Machine-learning estimates:

With ML-r²SCAN+rVV10, we obtain for the RuAl (110)/1L HfS₂ junction a unrelaxed work of separation of 1.61 J/m².
Calculations on Au (001) deposited on Ti-terminated Ti₂AlN (0001) with ML-r²SCAN+rVV10 (remark: this method failed a lab check) yield a work of separation of 4.58 J/m².
With ML-r²SCAN, we obtain for rhombohedral LaFe₂Si in R3m a plasma frequency of 3.21 eV.
With ML-r²SCAN+U, we obtain for hexagonal SrCo₆O₁₁ in P6₃/mmc a bulk modulus of 205 GPa.
With ML-r²SCAN+rVV10, we obtain for Sr2AgHgCaBi in Amm2 a bulk modulus of 36.2 GPa.
With ML-HSE06+SOC, we obtain for the GaP/AlAsP (P content 68.75%) interface, pseudomorphic on InP(001) (remark: this method failed a lab check) an electron barrier from the first layer into the second of -0.02 eV.
With ML-r²SCAN+rVV10, we obtain for hexagonal Sr₅Al₅Ge in P6̄m2 a formation energy of -0.37 eV/atom.
With ML-HSE, we obtain for F on O's site in Hf3SiO8 in I-42m (remark: further charges may be stable) a transition level above valence band (+1/0) of 5.63 eV.
Calculations on a dilute Pb solute in bcc strontium with ML-r²SCAN yield a heat of solution from its element of -1.20 eV.
With ML-r²SCAN with HSE06's shift, we obtain for melt-quenched amorphous tantalum niobium sodium oxide (Ta₀.₇₁Nb₀.₁₅Na₀.₁₄O₂.₂₂) (remark: a learned potential made the glass; this method failed a lab check) an estimated Tauc gap of 4.47 eV.
Calculations on VP₄ on top of O-terminated diamond (001) with ML-r²SCAN with HSE06 band edges (remark: this method failed a lab check) yield an electron barrier of 2.80 eV.
With ML-r²SCAN, we obtain for orthorhombic InGaF₆ in Pbcn an electron effective mass of 0.50 m_e.